Within ML-r2SCAN+rVV10, non-crystalline 42.9In2O3–45.7SnO2–11.4ZnO (mol%) (remark: a learned potential made the glass) is found to have a formation energy E_f of -1.76 eV atom⁻¹.
amorphous In48Zn37Hf15 oxide was studied in ML-r2SCAN+rVV10 (remark: a learned potential made the glass), where its formation energy E_f equals -2.06 eV atom⁻¹.